ML estimates for known or invented materials

Compound & Symmetry & System & Theory & Remark & Result \\
\hline
Pb$_2$NiNpO$_8$ & #65 & - & ML-r2SCAN+U+rVV10 & - & shear modulus 57 GPa \\
ordered Mg$_{0.2}$Zn$_{0.8}$Se & #160 & Se interstitial migration, path: the easiest & ML-HSE06 on a learned potential's paths & - & migration barrier 0.28 eV \\
β-Ga$_2$O$_3$(100) covered by ZrRu & - & - & ML-r2SCAN with HSE06 band edges & this method failed a lab check & electron barrier 0.13 eV \\
Ga$_{0.09}$Ge$_{0.27}$As$_{0.1}$Te$_{0.27}$S$_{0.27}$ glass & - & - & ML-HSE06 & a learned potential made the glass & predicted gap without tail states 1.69 eV \\
Y$_{0.41}$Al$_{0.35}$B$_{0.24}$O$_{1.5}$ glass & - & - & ML-r2SCAN+rVV10 & a learned potential made the glass & formation energy -3.37 eV/atom \\
Zr & P63/mmc & dilute Bi solute & ML-r²SCAN & - & heat of solution from its element -0.94 eV \\
Mg$_3$Ti$_9$O$_{20}$ & #1 & Mg vacancy hopping, ion charge: 2, path: the easiest & ML-r2SCAN+U on a learned potential's paths & - & migration barrier 1.29 eV \\
P & #64 & substitutional O & ML-HSE06 & further charges may be stable & transition level above valence band (0/-1) 0.07 eV \\